Machine-learning estimates, not calculations

- 2H-WS2, Te_S-F_i pair: ML-estimated HSE06 complex binding energy for total charge -1 0.01 eV
- wurtzite AlN in P63mc, Fe_Al substitution beside Ca replacing an Al atom: ML-estimated HSE06 reaction energy gain for Ca_Al(-1) + Fe_Al(0) → Ca_Al–Fe_Al(-1) 0.16 eV
- germanium, Al on Ge's site next to In on Ge's site: ML-estimated HSE06 association energy for Al_Ge(-1) + In_Ge(-1) + 2 h⁺ → Al_Ge–In_Ge(0) -0.12 eV
- β-Si3N4, Nb at a site normally held by Si as a nearest neighbour of Sn occupying one Si site: ML-HSE06 energy lowering upon pairing, Nb_Si(0) + Sn_Si(0) → Nb_Si–Sn_Si(0) 0.13 eV
- rutile SnO2, S on the O site beside a Mg atom occupying a Sn site: estimated HSE06 binding energy (positive if they attract) (Mg_Sn(-2) + S_O(0) → Mg_Sn–S_O(-2)) 0.45 eV
- alpha-quartz SiO2, complex of a Sr atom occupying a Si site and a H interstitial: ML-estimated HSE06 binding energy (positive if they attract) (Sr_Si(-2) + H_i(-1) → Sr_Si–H_i(-3)) -0.98 eV
- silicon, complex of Ag on the Si site and a Pd atom occupying a Si site: surrogate HSE06 binding energy (positive if they attract) (Ag_Si(0) + Pd_Si(+1) → Ag_Si–Pd_Si(+1)) 1.55 eV
- zinc-blende GaAs, complex of N in place of one As atom and Sb on the Ga site: ML-estimated HSE06 binding energy (attraction positive) for N_As(0) + Sb_Ga(+2) + e⁻ → N_As–Sb_Ga(+1) 0.38 eV
- orthorhombic Si2N2O, Ga_Si-K_i complex: ML-predicted HSE06 charge-conserving binding energy for Ga_Si(-1) + K_i(-1) → Ga_Si–K_i(-2) 0.07 eV
- polar orthorhombic HfO2, Se at an O site beside N at an O site: ML-predicted HSE06 defect-pair binding energy for N_O(-1) + Se_O(0) → N_O–Se_O(-1) 0.13 eV
- zinc-blende InP, B_In-Be_In pair: estimated HSE06 binding energy associated with B_In(0) + Be_In(-1) → B_In–Be_In(-1) -0.16 eV
- 4H-SiC, Ti atom occupying a Si site beside an Ag_Si substitution: ML-HSE06 binding energy (positive if they attract) (Fermi level at mid-gap) 0.29 eV
- bixbyite Y2O3, H_i defect and Zn on the Y sublattice side by side: ML-HSE06 binding energy evaluated at the conduction band's bottom -0.67 eV
- wurtzite GaN, K atom occupying a Ga site paired with a Ga vacancy: estimated HSE06 association energy for K_Ga(-2) + v_Ga(-2) → K_Ga–v_Ga(-4) -0.42 eV
- InGaZnO4 in P2/m, H_i-Mn_i pair, an ordered alloy: ML-estimated HSE06 binding energy of the complex formed via H_i(+1) + Mn_i(+4) → H_i–Mn_i(+5) -1.09 eV
- tetragonal SrTiO3, H_i-N_i complex: ML-HSE06 complex binding energy with E_F at the conduction band's bottom 0.32 eV
- β-Ga2O3 in C2/m, Mo on the Ga site beside a C_O substitution: ML-predicted HSE06 binding energy for C_O(+4) + Mo_Ga(+3) → C_O–Mo_Ga(+7) -2.88 eV
- h-BN in P63/mmc, complex of yttrium in place of one boron atom and an extra, interstitial hydrogen atom: ML-HSE06 binding energy, neutral complex from neutral partners 1.83 eV
- HfZrO4 in Pc, Be interstitial beside substitutional S on the O sublattice, an ordered alloy: ML-predicted HSE06 energy lowering upon pairing, S_O(0) + Be_i(-2) → S_O–Be_i(-2) 0.67 eV
- molybdenite (MoS2) in P63/mmc, K_Mo-Li_Mo complex: surrogate HSE06 complex binding energy with E_F at the valence band's top 2.59 eV
- α-Al2O3 in R-3c, complex of Ti substituting for Al and a Fe_i interstitial: estimated HSE06 binding energy when E_F lies at the conduction band's bottom 0.81 eV
- cuprite (Cu2O), nearest-neighbor pair of a Lu atom occupying a Cu site and Fe at a Cu site: ML-estimated HSE06 fixed-charge binding energy for Fe_Cu(0) + Lu_Cu(+2) → Fe_Cu–Lu_Cu(+2) 0.23 eV
- diamond, first-neighbour pair formed by an interstitial Cl atom and Be at a site normally held by C: estimated HSE06 charge-conserving binding energy for Be_C(0) + Cl_i(+1) → Be_C–Cl_i(+1) 4.41 eV
- rutile GeO2, complex of Cl occupying one O site and Sb on the Ge sublattice at nearest-neighbour separation: ML-predicted HSE06 binding energy for E_F pinned at the conduction band's bottom -0.54 eV